* Cu6Ge3La8NiSn3 (P1, No. 1): ML-r2SCAN (remark: probably metallic, and in good metals electrons carry most of the heat) minimum lattice thermal conductivity 0.538 W/(m K)